crystal  space group  theory  B0 [GPa]
hexagonal NbI₂  P6₃/mmc  ML-r2SCAN+D4  26.0
rhombohedral KCTe₂  R3̄m  ML-r2SCAN  16.9